Learned estimates of DFT results (not simulated directly).

MoSrN2 in No. 166
functional: ML-r2SCAN meta-GGA
bulk modulus: 185 GPa

KB21H18 in No. 61
functional: ML-r2SCAN meta-GGA
energy of formation: -0.23 eV per atom

Ca3Ge2P4 in No. 14
functional: ML-HSE06 hybrid DFT
predicted band gap: 1.43 eV

Zn3Mo3W2 (141) in No. 72
functional: ML-r2SCAN meta-GGA
work function: 4.45 eV

Cu (001) on Ga2O3 (100) (β-gallia structure)
functional: ML-r2SCAN+rVV10 with HSE06 band edges
electron barrier: 0.43 eV

film of VN on GaAs (100)
functional: ML-r2SCAN meta-GGA
interface energy: 0.91 J/m²

Fe2O3 (01-12) [R-3c] covered by OsAs2 (101) [Pnnm]
functional: ML-r2SCAN+rVV10 with HSE06 band edges
valence offset (film less substrate): 1.91 eV

V2TiO7 in No. 136
functional: ML-r2SCAN+U
predicted band gap: 2.18 eV

film of LaGa2 on diamond (110)
functional: ML-r2SCAN meta-GGA
interface energy: 4.02 J/m²

NbTa4C4 in No. 87
functional: ML-r2SCAN meta-GGA
resistivity at 300 K: 29.3 μΩ cm

lithium gallium ditelluride (LiGaTe2) in No. 92, F_Te, in the growth that favours it most
functional: ML-r2SCAN+rVV10 with HSE06 band edges
remark: further charges may be stable
formation energy with Fermi level in mid gap: 1.92 eV

Sc5Ge3 (10-10) [P6_3/mcm]/GaPO4 (10-10) [P3_121] junction
functional: ML-r2SCAN+rVV10
remark: this method failed a lab check
work of separation: 2.24 J/m²

Zn2HgMgSe4 in No. 121, N_Se, in the growth that favours it most
functional: ML-r2SCAN+rVV10 with HSE06 band edges
remark: further charges may be stable
formation energy with Fermi level in mid gap: 3.11 eV

MoSr3N4 in No. 61
functional: ML-r2SCAN meta-GGA
static permittivity: 12.5

In6Au3Ba2 in No. 189
functional: ML-r2SCAN meta-GGA
energy of formation: -0.55 eV per atom

Ru2B3 on 6H-SiC(0001)
functional: ML-r2SCAN with HSE06 band edges
remark: this method failed a lab check
electron barrier: 1.10 eV